A fitted model's guesses for materials that may not exist (not simulated directly).

At the ML model of a dielectric-dependent hybrid with spin–orbit coupling level, LaScO3/KTaO3 on SrTiO3(001) (remark: this method failed a lab check) shows a conduction band discontinuity ΔEc (positive if higher in the second layer) of -2.68 eV.
According to an ML model of a dielectric-dependent hybrid with spin–orbit coupling, PbHf0.25Ti0.75O3/K0.5Ag0.5NbO3 on SrZr0.75Hf0.25O3(001) (remark: this method failed a lab check) has a conduction band discontinuity ΔEc (positive if higher in the second layer) of -0.31 eV.
According to an ML model of a dielectric-dependent hybrid with spin–orbit coupling, the junction between lanthanum gallate and PbSnₓTi₁₋ₓO₃ (x = 0.25) (substrate: Ba₀.₅Pb₀.₅TiO₃(001)) (remark: this method failed a lab check) has a conduction band discontinuity ΔEc (positive if higher in the second layer) of -2.04 eV.
According to an ML model of a dielectric-dependent hybrid with spin–orbit coupling, the junction between potassium niobate and BaHfₓTi₁₋ₓO₃ (x = 0.25) (substrate: SrSnO₃(001)) (remark: this method failed a lab check) has a conduction band discontinuity ΔEc (positive if higher in the second layer) of 0.48 eV.
At the ML model of a dielectric-dependent hybrid with spin–orbit coupling level, the junction between PbZrₓHf₁₋ₓO₃ (x = 0.75) and strontium stannate (substrate: Ba₀.₅Pb₀.₅SnO₃(001)) (remark: this method failed a lab check) shows a conduction band discontinuity ΔEc (positive if higher in the second layer) of -0.69 eV.
At the ML model of a dielectric-dependent hybrid with spin–orbit coupling level, La0.5Y0.5Ga0.5Lu0.5O3/AgNbO3 on LaGa0.25In0.75O3(001) (remark: this method failed a lab check) shows a conduction band discontinuity ΔEc (positive if higher in the second layer) of -3.52 eV.
At the ML model of a dielectric-dependent hybrid with spin–orbit coupling level, the junction between β-(InₓGa₁₋ₓ)₂O₃ (x = 0.25) and β-(AlₓGa₁₋ₓ)₂O₃ (x = 0.625) (substrate: β-Ga₂O₃(010)) (remark: this method failed a lab check) shows a conduction band discontinuity ΔEc (positive if higher in the second layer) of 1.78 eV.
At the ML model of a dielectric-dependent hybrid with spin–orbit coupling level, the junction between β-(AlₓGa₁₋ₓ)₂O₃ (x = 0.375) and β-AlₓIn₁₋ₓGaO₃ (x = 0.75) (substrate: β-Al₁.₂₅In₀.₂₅Ga₀.₅O₃(010)) (remark: this method failed a lab check) shows a conduction band discontinuity ΔEc (positive if higher in the second layer) of -0.30 eV.
According to an ML model of a dielectric-dependent hybrid with spin–orbit coupling, the junction between potassium tantalate and sodium tantalate (substrate: Ba₀.₅Sr₀.₅Zr₀.₂₅Ge₀.₇₅O₃(001)) (remark: this method failed a lab check) has a conduction band discontinuity ΔEc (positive if higher in the second layer) of 0.42 eV.
At the ML model of a dielectric-dependent hybrid with spin–orbit coupling level, BiAl0.75Sc0.25O3/LaGaO3 on La0.5Bi0.5AlO3(001) (remark: this method failed a lab check) shows a conduction band discontinuity ΔEc (positive if higher in the second layer) of 1.43 eV.
At the ML model of a dielectric-dependent hybrid with spin–orbit coupling level, BiAl0.5Sc0.5O3/CaSnO3 on KNbO3(001) (remark: this method failed a lab check) shows a conduction band discontinuity ΔEc (positive if higher in the second layer) of 0.13 eV.
At the ML model of a dielectric-dependent hybrid with spin–orbit coupling level, the junction between β-Ga₂O₃ and β-(AlₓIn₁₋ₓ)₂O₃ (x = 0.75) (substrate: β-Al₀.₂₅In₀.₂₅Ga₁.₅O₃(2̄01)) (remark: this method failed a lab check) shows a conduction band discontinuity ΔEc (positive if higher in the second layer) of 1.06 eV.
At the ML model of a dielectric-dependent hybrid with spin–orbit coupling level, SrZrO3/PbHfO3 on Ba0.5Sr0.5HfO3(001) (remark: this method failed a lab check) shows a conduction band discontinuity ΔEc (positive if higher in the second layer) of -1.21 eV.
According to an ML model of a dielectric-dependent hybrid with spin–orbit coupling, the junction between silver tantalate and BaₓPb₁₋ₓSnO₃ (x = 0.5) (substrate: BaSn₀.₅Ti₀.₅O₃(001)) (remark: this method failed a lab check) has a conduction band discontinuity ΔEc (positive if higher in the second layer) of -0.61 eV.
At the ML model of a dielectric-dependent hybrid with spin–orbit coupling level, the junction between lead hafnate and barium stannate (substrate: Ba₀.₅Pb₀.₅ZrO₃(001)) (remark: this method failed a lab check) shows a conduction band discontinuity ΔEc (positive if higher in the second layer) of -1.66 eV.
At the ML model of a dielectric-dependent hybrid with spin–orbit coupling level, the junction between β-Ga₂O₃ and β-Al₀.₂₅In₀.₅Ga₁.₂₅O₃ (substrate: β-Ga₂O₃(2̄01)) (remark: this method failed a lab check) shows a conduction band discontinuity ΔEc (positive if higher in the second layer) of -0.04 eV.
According to an ML model of a dielectric-dependent hybrid with spin–orbit coupling, the junction between Ca₀.₅Pb₀.₅Zr₀.₅Hf₀.₅O₃ and LaGaₓY₁₋ₓO₃ (x = 0.25) (substrate: La₀.₅Y₀.₅ScO₃(001)) (remark: this method failed a lab check) has a conduction band discontinuity ΔEc (positive if higher in the second layer) of 1.06 eV.
According to an ML model of a dielectric-dependent hybrid with spin–orbit coupling, the junction between LaScₓIn₁₋ₓO₃ (x = 0.75) and BaₓPb₁₋ₓZrO₃ (x = 0.5) (substrate: NdScO₃(001)) (remark: this method failed a lab check) has a conduction band discontinuity ΔEc (positive if higher in the second layer) of -1.88 eV.
At the ML model of a dielectric-dependent hybrid with spin–orbit coupling level, the junction between yttrium indium oxide and lanthanum scandate (substrate: YInO₃(001)) (remark: this method failed a lab check) shows a conduction band discontinuity ΔEc (positive if higher in the second layer) of 1.23 eV.
At the ML model of a dielectric-dependent hybrid with spin–orbit coupling level, the junction between SrₓPb₁₋ₓSnO₃ (x = 0.5) and LaScₓIn₁₋ₓO₃ (x = 0.25) (substrate: NaTaO₃(001)) (remark: this method failed a lab check) shows a conduction band discontinuity ΔEc (positive if higher in the second layer) of 1.80 eV.
At the ML model of a dielectric-dependent hybrid with spin–orbit coupling level, the junction between CaₓPb₁₋ₓTiO₃ (x = 0.5) and lead titanate (substrate: Ba₀.₅Sr₀.₅TiO₃(001)) (remark: this method failed a lab check) shows a conduction band discontinuity ΔEc (positive if higher in the second layer) of -0.10 eV.
At the ML model of a dielectric-dependent hybrid with spin–orbit coupling level, Ba0.5Pb0.5SnO3/KTaO3 on SrZrO3(001) (remark: this method failed a lab check) shows a conduction band discontinuity ΔEc (positive if higher in the second layer) of 0.55 eV.
At the ML model of a dielectric-dependent hybrid with spin–orbit coupling level, the junction between lead titanate and YₓBi₁₋ₓScO₃ (x = 0.5) (substrate: NdScO₃(001)) (remark: this method failed a lab check) shows a conduction band discontinuity ΔEc (positive if higher in the second layer) of 1.61 eV.
According to an ML model of a dielectric-dependent hybrid with spin–orbit coupling, the junction between β-AlₓIn₁₋ₓGaO₃ (x = 0.75) and β-AlGaO₃ (substrate: β-Al₁.₂₅Ga₀.₇₅O₃(010)) (remark: this method failed a lab check) has a conduction band discontinuity ΔEc (positive if higher in the second layer) of 0.69 eV.